Q: What does ML-r²SCAN+rVV10 with HSE06 band edges give for I-4 Hg2GeSe4(001) on C2/c ZnSiO3(100), fit 2?
A: The valence band offset ΔE_v (positive if lower in ZnSiO3) is 1.57 eV.

Task: estimate the ML-HSE06 with spin–orbit coupling result for the GaAs0.5625P0.3125Sb0.125/Ge heterojunction, strained to Ge (110) (remark: this method failed a lab check).
Answer: conduction band offset ΔE_c (positive if lower in GaAs0.5625P0.3125Sb0.125) -0.13 eV

Task: estimate the ML-DFT-r2SCAN result for phosphorus dissolved at low concentration in aluminum (Fm-3m, no. 225).
Answer: solution energy relative to the elemental solute 0.69 eV

Task: estimate the ML-r²SCAN+rVV10 with HSE06 band edges result for monolayer InSe on a Mo(111) electrode (remark: this method failed a lab check).
Answer: n-type SBH 1.00 eV

Task: estimate the ML-r²SCAN+rVV10 result for Y4BSe3 (Cmmm, no. 65).
Answer: K_0 82 GPa

Q: What does ML-DFT-HSE06 give for PdV2F12 (P-1, no. 2)?
A: The optical permittivity ε_opt is 2.77.

Q: What does ML-r²SCAN+U and HSE06 give for Li3Cu2W4O16 (P1, no. 1)?
A: The static relative permittivity is 19.9.

Task: estimate the ML-r²SCAN, averaged at 300 K, over all directions result for Ho2SiO4Te (Pbcm, no. 57).
Answer: average hole effective mass 0.74 m0

Task: estimate the ML-DFT-r2SCAN result for the (100) facet of K8Rh3O8 (C2/m, no. 12).
Answer: surface energy 0.34 J m-2

Q: What does an ML model of a learned potential give for amorphous 52.8SiO2-25.8Al2O3-21.4SrO (mol%)?
A: The ρ is 2.87 g cm⁻³.

Task: estimate the ML-r²SCAN+rVV10 result for MgGaAlSiN4 (Pc, no. 7).
Answer: elastic shear modulus 116 GPa

Q: What does ML-DFT-r2SCAN give for TiNb2MoO10 (P2_1, no. 4)?
A: The optical permittivity ε_opt is 5.22.

Task: estimate the ML-r²SCAN+rVV10 with HSE06 band edges result for the BaF2(111)/BaAgP(11-20) heterointerface.
Answer: valence band offset ΔE_v (positive if lower in BaAgP) -6.14 eV

Task: estimate the ML-r²SCAN+rVV10 with HSE06 band edges result for I4/mmm Rb2HgO2(001) on F-43m CdSe(110).
Answer: valence band offset ΔE_v (positive if lower in CdSe) 1.30 eV

Q: What does ML-DFT-r2SCAN give for the Mo2C/Si(111) interface?
A: The interface energy E_int is 1.19 J m-2.

Task: estimate the ML-DFT-r2SCAN result for the (10-17) facet of ThRuH6 (R-3m, no. 166).
Answer: energy of oxygen adsorption with the regularized-restored SCAN (r²SCAN) functional -0.41 eV

Q: What does ML-DFT-HSE06 give for O-site F (F_O) in TlCd(NO2)3 (R3, no. 146) (remark: further charges may be stable)?
A: The (0/−1) defect level above the top of the valence band is 1.98 eV.

Task: estimate the ML model of a learned potential result for amorphous Y57La21Si13Ta9 oxide.
Answer: ρ 5.40 g cm⁻³

Task: estimate the ML-DFT-r2SCAN result for the (100) facet of Th6Cd23Co2Sn (Fm-3m, no. 225).
Answer: electron work function 3.77 eV

Task: estimate the ML-r²SCAN+rVV10 result for the In(101)–Ti-terminated PbTiO3(100) interface (remark: this method failed a lab check).
Answer: W_sep 0.69 J m-2

Task: estimate the ML-DFT-HSE06 result for antimony trioxide (Fd-3m, no. 227).
Answer: predicted bandgap 4.09 eV

Task: estimate the ML-DFT-HSE06 result for the (310) facet of AcInSeS (I-4m2, no. 119) (from the bulk band edges).
Answer: ionization energy 3.74 eV

Q: What does ML-r²SCAN with HSE06's shift give for amorphous 88.9SiO2-4.4B2O3-4.4P2O5-2.2La2O3 (mol%) (remark: a learned potential made the glass; this method failed a lab check)?
A: The predicted E_g (Tauc) is 7.13 eV.

Q: What does ML-DFT-r2SCAN give for HoNbO4 (I41/a)?
A: The electron effective mass is 3.1 m0.